A fitted model's guesses (not simulated directly)

Within an ML model of the study of a defect (r2SCAN+rVV10, against HSE06's band edges), an interstitial hydrogen atom in As2Te2Se (R-3m, no. 166) (remark: further charges may be stable) is found to have a defect's formation energy in mid-gap, under the growth that favours it of 1.51 eV.

Within ML-r2SCAN+rVV10, the B6P (01-12) (R-3m)/Y3TaO7 (110) (C222_1) interface (remark: this method failed a lab check) is found to have a work of separation of 2.38 J/m².